* Bi₂S₃O₁₂ (C2/c): ML-r²SCAN shifted to the HSE06 gap photon energy hν at the 10 per micron onset of direct absorption 6.07 eV
* AlAsVO₆ (P4₂nm): ML-r²SCAN+U shifted to the HSE06 gap photon energy hν at the 10 per micron onset of direct absorption 4.08 eV
* CrSrNa₂F₇ (Imma): ML-r²SCAN+U shifted to the HSE06 gap photon energy hν at the 10 per micron onset of direct absorption 8.38 eV
* Ba₂TlCsBr₆ (R3): ML-r²SCAN+rVV10 shifted to the HSE06 gap photon energy hν at the 10 per micron onset of direct absorption 5.25 eV
* PtAl₄Se₇ (Pmn2₁): ML-r²SCAN+rVV10 shifted to the HSE06 gap photon energy hν at the 10 per micron onset of direct absorption 2.81 eV
* SnIn₃Zn₃IN₆ (I4̄2m): ML-r²SCAN+rVV10 shifted to the HSE06 gap photon energy hν at the 10 per micron onset of direct absorption 2.54 eV
* Si₄H₂ClF₆N₃O (P1̄): ML-r²SCAN+rVV10 shifted to the HSE06 gap photon energy hν at the 10 per micron onset of direct absorption 8.20 eV
* SnZnSi₂O₆ (C2/c): ML-r²SCAN shifted to the HSE06 gap photon energy hν at the 10 per micron onset of direct absorption 4.64 eV